Machine-learning estimates, not calculations

At the ML-estimated r²SCAN+rVV10 level, a cubic NaBr (100)/cubic Li2O (111) junction shows a work of separation (WoS) of 0.25 J/m^2.
At the ML-estimated r²SCAN+rVV10 level, a cubic KCl (100)/tetragonal BaWO4 (001) junction shows a work of separation (WoS) of 0.31 J/m^2.
At the ML-estimated r²SCAN+rVV10 level, a cubic Pt (111)/orthorhombic Ag2BaSnSe4 (010) junction (remark: this method failed a lab check: work of separation) shows a work of separation (WoS) of 1.71 J/m^2.
According to ML-estimated r²SCAN+rVV10, a cubic Pt (100)/tetragonal TaMoN (001) junction has a work of separation (WoS) of 3.27 J/m^2.
At the ML-estimated r²SCAN+rVV10 level, R-3 Mo3Te4(10-11) on Pm-3n Nb3Ge(100) shows a work of separation (WoS) of 2.43 J/m^2.
At the ML-estimated r²SCAN+rVV10 level, Pm-3n V3Sn(111) on Pm-3n V3Ge(111) shows a work of separation (WoS) of 5.54 J/m^2.
According to ML-estimated r²SCAN+rVV10, a tetragonal Ti5Se4 (100)/cubic PaIr3 (110) junction has a work of separation (WoS) of 2.65 J/m^2.
According to ML-estimated r²SCAN+rVV10, a tetragonal In (110)/monoclinic In2Ge2O7 (010) junction (remark: this method failed a lab check: work of separation) has a work of separation (WoS) of 1.38 J/m^2.